{"compound": "Y(0001) on ZrO2(101) (tetragonal zirconia structure)", "method": "ML-r2SCAN+rVV10", "remark": "this method failed a lab check", "work of separation [J/m2]": 2.15}
{"compound": "Zn2CdTe3", "space_group": "Cc", "system": "Cd on Te's site, in the growth that favours it most", "method": "ML-r2SCAN+rVV10 with HSE06 band edges", "remark": "further charges may be stable", "midgap formation energy [eV]": 2.38}